# ML estimates for possibly hypothetical materials (not calculations)

According to ML-r2SCAN, rhombohedral Ni2AgSn4 [R-3m] has a shear modulus of 40.1 GPa.
At the ML-r2SCAN+rVV10 level, orthorhombic Tm2Hg(0 1 3) surface [Pnma] shows a surface energy σ of 1.48 J m⁻².
At the ML-r2SCAN level, largely disordered Zr3Ba on amorphous Al2O3 (remark: a learned potential made the glass; this method failed a lab check) shows an effective work function (EWF) of 3.19 eV.
At the ML-r2SCAN with HSE06 band edges level, YZn3 on GaN(000-1) (remark: this method failed a lab check) shows an n-type Schottky barrier of 0.81 eV.
According to ML-HSE06, a sulfur monovacancy (VS) in tetragonal BeS3 [P-42_1m] (remark: further charges may be stable) has a (0/+1) CTL above the VBM of 0.01 eV.
According to an ML model of a dielectric-dependent hybrid + spin-orbit coupling, the LaGa0.5Sc0.5O3–Ba0.5Pb0.5TiO3 heterointerface, pseudomorphic on LaGa0.5Sc0.5O3(001) (remark: this method failed a lab check) has a valence band step from the second layer to the first layer of -0.92 eV.
According to ML-r2SCAN+rVV10, hexagonal Ba4Rh2CuAl [P-6m2] has an ωp of 2.45 eV.
According to ML-r2SCAN, trigonal Sr3Si6O9N4 [P3] has an ε(0) of 9.8.
According to ML-r2SCAN, tetragonal Sc2P3N7(1 0 1) surface [P-42_1m] has an ionisation energy of 5.62 eV.
According to ML-r2SCAN with HSE06's shift, a-Al0.48Zr0.34Hf0.18O1.11N0.43 (remark: a learned potential made the glass; this method failed a lab check) has an estimated Tauc gap energy ET of 3.84 eV.
At the ML-r2SCAN+rVV10 level, amorphous Sb4Te6Ag87In3 (remark: a learned potential made the glass) shows a mass density (ρ) of 8.58 g/cc.
At the ML-HSE06 level, RbInCoCl6 [C2/m] shows an estimated energy band gap of 4.23 eV.
At the ML-r2SCAN+rVV10 level, MgSr3In [Cmcm] shows a formation energy from the elements of -0.24 eV atom⁻¹.
At the ML-r2SCAN level, CaV on amorphous HfSiO4 (remark: a learned potential made the glass) shows an unrelaxed interfacial separation energy per unit area of 2.59 J m⁻².
At the ML-r2SCAN+rVV10 level, ML SnSe/TiSe2 shows an unrelaxed separation energy per unit area of 0.38 J m⁻².
At the ML-r2SCAN+rVV10 level, cubic NiSe [F-43m] shows an estimated energy band gap of 0.00 eV.
According to ML-r2SCAN, rhombohedral NaMgIrH6 [R-3m] has an ε(0) of 8.6.
According to ML-r2SCAN, boron in tungsten at 850 K has a grain-boundary segregation free energy ΔG_seg of -3.39 eV.
According to ML-HSE06, a-Se55S33Ge12 (remark: a learned potential made the glass) has an estimated band gap Eg excluding band-tail states of 2.59 eV.
At the ML-r2SCAN+rVV10 level, orthorhombic Cs2MnTe2 [Ibam] shows an average LTC at 300 K excluding isotope scattering, from r2SCAN Boltzmann transport calculations of 0.74 W/(m K).
According to ML-HSE06, 6H-perovskite Ba3LaRu2O9 has an optical permittivity ε_opt of 5.24.
At the ML-r2SCAN level, a-HfO2-ZrO2-PbO (molar ratio 48:36:16) (remark: a learned potential made the glass) shows a static relative permittivity of 21.6.
At the ML-r2SCAN level, orthorhombic Sr2CoRhP2 [Cmc2_1] shows a shear modulus of 37.3 GPa.
According to ML-HSE06, interstitial H in WMoSe4 [Cmm2] (remark: further charges may be stable) has a (0/+1) CTL above the VBM of 1.11 eV.